# Predictions of a model fitted to DFT

TiSiSb in #129, (111) face | ML-r²SCAN | H adsorption energy (r2SCAN): -0.38 eV
Ti2In2C in P63/mmc, (0001) surface | an ML model of the study of adsorption in HSE06+D4 (starting from r²SCAN+rVV10's structures) | O adsorption energy (HSE06+D4): 0.36 eV
Ti4Co4Sn3S5 (titanium cobalt tin sulfide) in #5, (001) face | ML-r²SCAN | O adsorption energy (r2SCAN): -0.21 eV
RaV2O6 (radium vanadium oxide) in #12, (20-1) face | an ML model of the study of adsorption in HSE06 (starting from r²SCAN's structures) | OH adsorption energy (HSE06): 2.37 eV
Y2Pt4AlSi3 (yttrium platinum aluminum silicide) in #115, (112) face | ML-RPBE | oxygen adsorption energy calculated with the RPBE functional: -1.46 eV
LaNi2P2 (lanthanum nickel phosphide) in #139, (001) face | ML-RPBE | nitrogen adsorption energy calculated with the RPBE functional: -0.39 eV
PtWSe3 in Pm, (010) surface | ML-RPBE | energy of adsorption of OH (GGA-RPBE): 0.30 eV
HoNiSi2 (holmium nickel silicide) in #71, (107) face | ML-RPBE | carbon adsorption energy calculated with the RPBE functional: 2.44 eV